Machine-learning estimates, not calculations

{"formula": "GaSb", "sg": "F-43m", "case": "vacancy-mediated Nb_Ga (V_Ga partner), q = +2, zinc-blende", "xc": "ML-r2SCAN", "kinetic barrier to long-range diffusion [eV]": 1.88}
{"formula": "zinc-blende InP", "sg": "F-43m", "case": "complex of a single Be interstitial and the F_P substitutional defect at nearest-neighbour separation", "xc": "estimated HSE06", "remark": "shallow levels aren't counted", "(+1/0) level measured from the valence band maximum [eV]": 1.19}